Calculated results with some random noise added

With approximate HSE06, we obtain for Sc incorporated on the Mg sublattice paired with an O vacancy in MgO a binding energy (positive if they attract) (between neutral defects) of 0.6 eV.
With approximate HSE06, we obtain for F incorporated on the C sublattice paired with N incorporated on the C sublattice in 4H-SiC a binding energy (positive if they attract) (between neutral defects) of 1.49 eV.
With approximate HSE06, we obtain for Ge on Si's site next to a vacancy of Si in diamond cubic Si (space group Fd-3m) a binding energy (positive if they attract) (Ge_Si(0) + v_Si(+1) → Ge_Si–v_Si(+1)) of 0.25 eV.
Calculations on interstitial O paired with interstitial O in alpha-quartz SiO2 (space group P3_221) with approximate HSE06 yield a binding energy (positive if they attract) (between neutral defects) of 2.09 eV.
Calculations on N on O's site next to Zn on Ga's site in InGaZnO4 (space group P2/m) (an ordered alloy) with approximate HSE06 (remark: N_O–Zn_Ga(+3) may not be converged; N_O(+4) may not be converged) yield a binding energy (positive if they attract) (N_O(+4) + Zn_Ga(-1) → N_O–Zn_Ga(+3)) of 1.79 eV.
Calculations on La incorporated on the Sr sublattice paired with Mg incorporated on the Ti sublattice in tetragonal TiSrO3 (space group I4/mcm) with approximate HSE06 (remark: sensitive to the host's soft mode; the perfect host can distort, which the reference lacks) yield a binding energy (positive if they attract) (La_Sr(+1) + Mg_Ti(-2) → La_Sr–Mg_Ti(-1)) of -0.12 eV.
Calculations on N incorporated on the Te sublattice paired with a Te vacancy in ZnTe with approximate HSE06 (remark: N_Te–v_Te can rearrange into a lower defect; v_Te can rearrange into a lower defect) yield a binding energy (positive if they attract) (between neutral defects) of 1.18 eV.
Calculations on N on S's site next to a vacancy of S in 2H-MoS2 (space group P63/mmc) with approximate HSE06 yield a binding energy (positive if they attract) (N_S(0) + v_S(0) + h⁺ → N_S–v_S(+1)) of 1.11 eV.
Calculations on Si incorporated on the Y sublattice paired with Zr incorporated on the Y sublattice in cubic Y2O3 (space group Ia-3) with approximate HSE06 yield a binding energy (positive if they attract) (Si_Y(+1) + Zr_Y(+1) → Si_Y–Zr_Y(+2)) of -0.23 eV.
Calculations on In incorporated on the Ga sublattice paired with Sn incorporated on the Ga sublattice in GaAs with approximate HSE06 yield a binding energy (positive if they attract) (In_Ga(0) + Sn_Ga(+1) → In_Ga–Sn_Ga(+1)) of -0.6 eV.
With approximate HSE06, we obtain for C on P's site next to P on In's site in zinc-blende InP (space group F-43m) a binding energy (positive if they attract) (C_P(-1) + P_In(+1) → C_P–P_In(0)) of 0.3 eV.
Calculations on Sc incorporated on the Hf sublattice paired with Zr incorporated on the Hf sublattice in baddeleyite-type HfO2 with approximate HSE06 yield a binding energy (positive if they attract) (Fermi level at mid-gap) of -0.23 eV.
Calculations on Al incorporated on the Zn sublattice paired with Cl incorporated on the S sublattice in zincblende ZnS (space group F-43m) with approximate HSE06 (remark: the host may rearrange around Al_Zn–Cl_S(0)) yield a binding energy (positive if they attract) (between neutral defects) of 0.65 eV.
Calculations on S incorporated on the As sublattice paired with Te incorporated on the As sublattice in CuAu-I ordered GaInAs2 (space group P-4m2) (an ordered alloy) with approximate HSE06 yield a binding energy (positive if they attract) (between neutral defects) of 0.45 eV.
With approximate HSE06, we obtain for Mg incorporated on the Ti sublattice paired with N incorporated on the O sublattice in anatase TiO2 a binding energy (positive if they attract) (Mg_Ti(-2) + N_O(-1) → Mg_Ti–N_O(-3)) of -0.67 eV.
Calculations on C incorporated on the Si sublattice paired with an interstitial H atom in beta-Si3N4 with approximate HSE06 yield a binding energy (positive if they attract) (between neutral defects) of 2.02 eV.
Calculations on C incorporated on the O sublattice paired with Mg incorporated on the Al sublattice in alpha-Al2O3 (space group R-3c) with approximate HSE06 (remark: the host may rearrange around C_O–Mg_Al(+3); C_O(+4) may not be converged) yield a binding energy (positive if they attract) (C_O(+4) + Mg_Al(-1) → C_O–Mg_Al(+3)) of 2.93 eV.
With approximate HSE06, we obtain for La incorporated on the Zr sublattice paired with N incorporated on the O sublattice in monoclinic ZrO2 (space group P2_1/c) (remark: the host may rearrange around La_Zr–N_O(+6); La_Zr–N_O(+6) may not be converged; the host may rearrange around La_Zr(+1)) a binding energy (positive if they attract) (La_Zr(+1) + N_O(+5) → La_Zr–N_O(+6)) of 1.28 eV.
Calculations on F incorporated on the O sublattice paired with Zn incorporated on the In sublattice in bixbyite In2O3 (space group Ia-3) with approximate HSE06 yield a binding energy (positive if they attract) (F_O(+1) + Zn_In(0) → F_O–Zn_In(+1)) of 0.44 eV.
Calculations on Sc incorporated on the Hf sublattice paired with W incorporated on the Hf sublattice in ZrHfO4 (space group Pc) (an ordered alloy) with approximate HSE06 yield a binding energy (positive if they attract) (Sc_Hf(-1) + W_Hf(0) → Sc_Hf–W_Hf(-1)) of 0.19 eV.
Calculations on N incorporated on the O sublattice paired with Si incorporated on the La sublattice in hexagonal La2O3 with approximate HSE06 yield a binding energy (positive if they attract) (Fermi level at mid-gap) of 0.68 eV.
With approximate HSE06, we obtain for F incorporated on the O sublattice paired with Zr incorporated on the Sc sublattice in cubic Sc2O3 a binding energy (positive if they attract) (F_O(+1) + Zr_Sc(-1) → F_O–Zr_Sc(0)) of 0.29 eV.
Calculations on substitutional S paired with substitutional S in Ge with approximate HSE06 yield a binding energy (positive if they attract) (S_Ge(+1) + S_Ge(+1) → S_Ge–S_Ge(+2)) of 2.18 eV.
Calculations on Al on Si's site next to interstitial H in HfSiO4 (space group I41/amd) with approximate HSE06 yield a binding energy (positive if they attract) (Al_Si(0) + H_i(+1) → Al_Si–H_i(+1)) of 0.28 eV.